These notes report only estimates from a machine-learned model of what the named methods would give, not calculations or measurements. Some random noise has been added.

Going by estimated r2SCAN, the relaxed work of separation for the Ba(110)/rock salt-type VC(110) junction incorporating 5.5 atoms of Al per square nanometre (remark: not checked against measurements) should be 2.0 J/m2.
Evaluating the pairing energy (isolated neutral defects minus neutral pair, positive if bound) for Hf occupying one Te site as a nearest neighbour of the Te vacancy in monolayer MoTe2 with estimated HSE06 gives 0.64 eV.
Checked the estimated r2SCAN bulk-to-interface transfer energy (dopant energy at the best interface site minus that in the semiconductor) for a single C interstitial at the amorphous Ta0.7Ga0.3O2.2/Si(001) interface (remark: an idealized interface; a learned potential made the glass) and got -2.8 eV.
Method: estimated r2SCAN+rVV10; property: relaxed work of separation; structure: the Cu(111)/Ti2N(111) (anti-rutile structure) interface after the addition of 1.1e15 atoms/cm² of Cr (remark: this method has passed no lab check, and failed one on pairs that react); value: about 3.7 J/m2.
In the case of Mg substituting for Si adjacent to an empty Si lattice site in orthorhombic Si2N2O (remark: all defects neutral), the defect-defect binding energy from estimated HSE06 is 2.86 eV.
What does estimated HSE06 give for the pairing energy (isolated neutral defects minus neutral pair, positive if bound) of bixbyite In2O3 with H at a site normally held by O sitting right next to Ti at a site normally held by In? 0.6 eV.
The relaxed work of separation (cost per unit area of detaching the film, with the impurity on the more favourable face) that estimated r2SCAN assigns to a layer of Au(001) on a substrate of rhombohedral MoB2-type MoB2(10-14) with 12.8 C atoms per square nanometre sandwiched between them (remark: not checked against measurements) is 0.6 J/m².
Entry for Ga on a host lattice site at the plane of contact between HfRh3 and Si(110) (remark: an idealized interface): estimated r2SCAN segregation energy = -1.5 eV.
Within estimated HSE06, the neutral-state binding energy for the C-on-Mo substitution and a single La atom replacing Te on neighbouring sites in monolayer MoTe2 comes to 2.4 eV.
For substitutional P and an extra Ag atom between lattice sites side by side in silicon, estimated HSE06 gives the pair binding energy (energy of the isolated neutral defects minus that of the neutral pair) as 0.2 eV.
We consider a complex of interstitial O and one Pd atom in an interstitial position at nearest-neighbour separation in BAs, for which the estimated HSE06 binding energy (drop in energy from two distant neutral defects to one neutral pair) is about 1.46 eV.
The estimated HSE06 data give the incremental interstitial binding energy for one Cu atom in an interstitial position held at a vacancy with three B on neighbouring lattice sites in germanium (remark: all defects neutral) as 2.96 eV.
